Output of a DFT surrogate for real and hypothetical materials

Calculations on a H interstitial (Hᵢ) in PtS₂ (space group P6₃/mmc, #194) with ML-r2SCAN+rVV10 with HSE06 band edges (remark: further charges may be stable) yield a charge-state transition level (0/-) referenced to the VBM of 1.47 eV.

With ML-r2SCAN with HSE06 band edges, we obtain for a Be-on-B substitution (Be_B) in NaLiSiB₃ (space group P3̄m1, #164) (remark: further charges may be stable) a charge-state transition level (0/-) referenced to the VBM of 0.65 eV.